Crystal, Symmetry, Case, Theory, Surface formation energy [J m-2]
intermetallic V5Pt7, "P4/mmm, no. 123", (112) surface plane, ML-r2SCAN, 2.25
Sc5Sb4Te, "I4/m, no. 87", (211) surface plane, ML-r²SCAN+rVV10, 0.83